Estimated by a model fitted to DFT

Q: What does surrogate HSE06 give for Nb at an Al site next to an extra, interstitial Cr atom in rhombohedral perovskite LaAlO3?
A: The complex binding energy, Nb_Al(+2) + Cr_i(+1) → Nb_Al–Cr_i(+3) is -0.03 eV.

Task: estimate the ML-predicted HSE06 result for a complex of substitutional C on the Zr sublattice and Y substituting for Zr in monoclinic ZrO2.
Answer: reaction energy gain for C_Zr(+2) + Y_Zr(0) → C_Zr–Y_Zr(+2) 1.18 eV

Task: estimate the ML-HSE06 result for S on O's site next to interstitial F in MgO (Fm-3m) (remark: shallow levels aren't counted).
Answer: location of ε(+1/-1) above the valence band edge 1.84 eV

Task: estimate the ML-HSE06 result for C replacing an O atom paired with a Si vacancy in HfSiO4 (I41/amd).
Answer: binding energy (positive if they attract) (between neutral defects) 7.52 eV

Task: estimate the ML-r2SCAN result for C atom at an interstitial site with charge +2 in Ga2O3 (C2/m) (β-phase).
Answer: long-range migration barrier 1.32 eV

Task: estimate the estimated HSE06 result for the Ca_Al-Sn_Al complex in alpha-Al2O3.
Answer: binding energy evaluated at the conduction band's bottom -0.17 eV

Q: What does estimated HSE06 give for the S_As substitutional defect and one As atom in an interstitial position on neighbouring sites in zinc-blende GaAs (F-43m)?
A: The binding energy at E_F = the conduction band's bottom is 1.02 eV.

Task: estimate the surrogate HSE06 result for the La_Hf-Be_i complex in HfZrO4 (Pc) (an ordered alloy) (remark: shallow levels aren't counted).
Answer: -1/-3 level, VBM-referenced 5.35 eV

Task: estimate the surrogate HSE06 result for the Be_Hf-Lu_Hf complex in polar orthorhombic HfO2.
Answer: binding energy in the neutral charge state 1.37 eV

Q: What does surrogate HSE06 give for the 1NN complex of K occupying one B site with P substituting for B in bulk hexagonal BN?
A: The binding energy with the Fermi level at the conduction band's bottom is 0.42 eV.

Task: estimate the surrogate r2SCAN result for vacancy-mediated sulfur diffusion in SiC (F-43m) (3C, on Si's site, paired with a vacancy of Si, charge -2).
Answer: migration barrier 4.47 eV

Task: estimate the ML-HSE06 result for Pt on Si's site next to interstitial Cr in silicon (remark: shallow levels aren't counted).
Answer: position of the +1/0 level above the VBM 0.36 eV

Q: What does ML-estimated HSE06 give for substitutional Al on the Si sublattice paired with N in place of one O atom in alpha-quartz SiO2 (P3221) (remark: shallow levels aren't counted)?
A: The transition level above valence band (0/-1) is 3.03 eV.

Task: estimate the surrogate HSE06 result for aluminum replacing a germanium atom next to lithium in place of one germanium atom in rutile GeO2 (P42/mnm).
Answer: defect-pair binding energy for Al_Ge(-1) + Li_Ge(-1) → Al_Ge–Li_Ge(-2) -0.04 eV

Task: estimate the ML-HSE06 result for scandium at a calcium site paired with interstitial hydrogen in cubic CaF2 (remark: shallow levels aren't counted).
Answer: depth of the -1/-2 level below the CBM 0.12 eV

Q: What does surrogate r2SCAN give for migration of interstitial W in ZnS (F-43m) (zinc-blende, charge 0)?
A: The migration barrier is 1.18 eV.

Q: What does ML-predicted HSE06 give for interstitial fluorine beside substitutional phosphorus on the tellurium sublattice in zinc-blende CdTe (remark: shallow levels aren't counted)?
A: The transition level above valence band (0/-2) is 0.74 eV.

Q: What does surrogate r2SCAN give for N migration by the interstitial mechanism in In2O3 (Ia-3) (bixbyite, charge -3)?
A: The migration energy is 2 eV.

Task: estimate the surrogate HSE06 result for interstitial Na and the H interstitial on neighbouring sites in Cu2O (Pn-3m).
Answer: binding energy for H_i(0) + Na_i(+1) → H_i–Na_i(+1) 0.11 eV

Task: estimate the estimated HSE06 result for W occupying one Y site in the first coordination shell of Ga substituting for Y in cubic Y2O3.
Answer: complex binding energy for total charge +1 0.42 eV

Task: estimate the ML-estimated HSE06 result for the nearest-neighbour configuration of the Co_i defect and Be occupying one Al site in wurtzite AlN (P63mc).
Answer: binding energy (positive if they attract) (Fermi level at the valence band's top) 1.72 eV

Q: What does ML-predicted HSE06 give for Zr in place of one Ga atom paired with an extra, interstitial Co atom in wurtzite GaN?
A: The binding energy evaluated at the conduction band's bottom is -0.08 eV.

Q: What does ML-estimated HSE06 give for Se on the O sublattice directly beside C substituting for O in wurtzite ZnO (P63mc)?
A: The association energy for C_O(+4) + Se_O(0) → C_O–Se_O(+4) is 0.85 eV.

Task: estimate the ML-predicted HSE06 result for a nearest-neighbor pair of an O interstitial and an extra, interstitial Cr atom in β-Si3N4.
Answer: binding energy (positive if they attract) (between neutral defects) 3.66 eV

Task: estimate the surrogate HSE06 result for a nearest-neighbor pair of a Li_Ti substitution and Al in place of one Ti atom in rutile TiO2 (remark: shallow levels aren't counted).
Answer: transition level for -2/-4 relative to the VBM 0.99 eV

Q: What does ML-predicted HSE06 give for a single F atom replacing O adjacent to Be at a site normally held by Ga in InGaZnO4 (P2/m) (an ordered alloy)?
A: The charge-neutral pair binding energy is 3.09 eV.

Task: estimate the ML-predicted HSE06 result for the W_In-V_In pair with charge 0 in zinc-blende InP.
Answer: activation energy for migration 2.4 eV

Q: What does ML-HSE06 give for the H_C substitutional defect in the first coordination shell of Ge substituting for C in diamond?
A: The reaction energy gain for Ge_C(0) + H_C(-1) + h⁺ → Ge_C–H_C(0) is 3.64 eV.

Task: estimate the ML-HSE06 result for the nearest-neighbour configuration of the Mg-on-Ce substitution and an interstitial O atom in ceria (CeO2) (Fm-3m).
Answer: charge-conserving binding energy for Mg_Ce(-2) + O_i(-2) → Mg_Ce–O_i(-4) 0.05 eV

Task: estimate the ML-predicted HSE06 result for Cl occupying one S site in the first coordination shell of an empty S lattice site in 2H-WS2 (P63/mmc).
Answer: charge-neutral pair binding energy 0.69 eV

Task: estimate the surrogate HSE06 result for the +5 state of substitutional Ga on the F sublattice diffusing with a F vacancy in orthorhombic YF3.
Answer: migration enthalpy 2.32 eV

Q: What does estimated HSE06 give for a complex of Ba on the Sn site and substitutional C on the Sn sublattice in tetragonal rutile SnO2?
A: The binding energy associated with Ba_Sn(0) + C_Sn(0) → Ba_Sn–C_Sn(0) is 2 eV.